The (010) surface of Ti2CoGe2 (space group C2/m) was studied in ML-r2SCAN, where its workfunction equals 4.52 eV.
Within ML-r2SCAN, the (010) facet of TiTa₂Nb₂N₆ (titanium tantalum niobium nitride) (space group C2/m) is found to have a ΔE_ads(OOH) at the r²SCAN level of 1.86 eV.
The (112) facet of SrPtGa₂ intermetallic (space group Cmcm) was studied in ML-r2SCAN, where its workfunction equals 3.48 eV.
Within ML-r2SCAN+rVV10, a dilute Co solute in Sb (space group R-3m) is found to have a heat of solution with respect to the pure elemental solute of 1.56 eV.
Within ML-r2SCAN, an InMo electrode on a-HfO₂ (remark: a learned potential made the glass) is found to have a W_sep (unrelaxed) of 0.62 J m⁻².
RbSCl₃ (space group P2/c) was studied in ML-r2SCAN and r2SCAN+rVV10, where its clamped-ion dielectric permittivity ε(∞) equals 3.20.
Within ML-r2SCAN, the TiNi₂Ga/H-terminated diamond (111) metal-semiconductor junction is found to have an interface energy of 0.58 J m⁻².
Within ML-r2SCAN+rVV10, Pnma TlAgTe(101) on Fm-3m ZrO2(111) (remark: this method failed a lab check) is found to have an interfacial work of separation of 0.42 J m⁻².
Within ML-r2SCAN+rVV10 with HSE06 band edges, Al(001) on In2O3(01−12) (corundum structure) is found to have a Schottky barrier Φn of -0.63 eV.
Within ML-r2SCAN, amorphous Co46Fe30B24 (remark: a learned potential made the glass) is found to have a dens. of 7.87 g/cm3.
C13H12BF2N3 (space group P-1) was studied in ML-r2SCAN+rVV10, where its shear modulus equals 6.1 GPa.
the junction between InP and InGaAs (In content 75%), pseudomorphic on GaAs₀.₂₅Sb₀.₇₅(001) was studied in ML-HSE06 with spin–orbit coupling (remark: this method failed a lab check), where its CBO (second layer relative to the first layer) equals -0.44 eV.
Within ML-HSE06, the (25-70) surface of NdBr3 (space group P63/m) (from the bulk band edges) (remark: 4f levels left out) is found to have a valence band maximum below the vacuum level of 7.86 eV.
Within ML-r2SCAN, CeMo₂O₈ (cerium molybdenum oxide) (space group P-3m1) is found to have a mh* of 4.2 m₀.
Ba₂Sr₃O₅ (barium strontium oxide) (space group Immm) was studied in ML-r2SCAN, where its ΔHf equals -2.85 eV/atom.
Within ML-r2SCAN, Mn₂Fe₃N₄ (manganese iron nitride) (space group C2/m) is found to have a shear modulus of 70 GPa.
Ti8Zn2Ge5Pt5 (space group I4/mcm) was studied in ML-r2SCAN, where its B0 equals 160 GPa.
La₂Ta₃O₈S₂ (space group Pnnm) was studied in ML-r2SCAN, where its mh* equals 12.7 m₀.
Within ML-r2SCAN, PbTa on amorphous Al2O3 with 4.5 O/nm² between them (remark: a learned potential made the glass) is found to have a W_sep (unrelaxed) of 1.58 J m⁻².
Within ML-HSEsol, LiTl₂YBr₆ (lithium thallium yttrium bromide) (space group P2₁/c) is found to have a clamped-ion dielectric permittivity ε(∞) of 3.89.
Within ML-r2SCAN+rVV10 with HSE06 band edges, R-3m KNdTe2(10-14) on I-42d CuInSe2(110) (remark: 4f levels left out) is found to have a VBO (film relative to the substrate) of -0.05 eV.
the (100) Na₃Tl₆In₂CuF₁₈ surface (space group I-4) was studied in ML-r2SCAN, where its valence band maximum below the vacuum level equals 5.50 eV.
AuZr₂O₂ (gold zirconium oxide) (space group I4/mmm) was studied in ML-r2SCAN, where its ωp equals 4.02 eV.
Within ML-r2SCAN+rVV10, NbRuTe₂ (niobium ruthenium telluride) (space group P2₁/c) is found to have a B0 of 41.2 GPa.
Within ML-r2SCAN, Ga2TiO4 (space group Imma) is found to have an estimated band-gap energy of 0.12 eV.
Within ML-r2SCAN, the (110) facet of Pt₂Cu intermetallic (space group Pnma) is found to have a ΔE_N* (r2SCAN) of 0.25 eV.
Ac₂Si₅Hg₃S₁₆ (space group P2₁/m) was studied in ML-rev-vdW-DF2, where its estimated band-gap energy equals 1.82 eV.
Within ML-r2SCAN, the TiAl₂/Ga₂AsSb (001) metal-semiconductor junction is found to have an interface energy of 0.94 J m⁻².
TaNi3 on H-terminated diamond(001) was studied in ML-r2SCAN, where its interface energy equals 2.58 J m⁻².
Within ML-r2SCAN+U and HSE06, Ni₂VO₃(AsO₄) (space group Cm) is found to have a clamped-ion dielectric permittivity ε(∞) of 4.11.
Within ML-HSE06, amorphous Al70Si30 oxynitride with 14% N (remark: a learned potential made the glass) is found to have an estimated bandgap with tail states of 4.57 eV.
elpasolite K₂NaCrF₆ was studied in ML-r2SCAN+U, where its ΔHf equals -3.16 eV/atom.